Properties predicted by machine learning for real and hypothetical materials (not calculations):

ML-DFT (r2SCAN) run on NH4BH4 (#28) finished: static k value = 4.72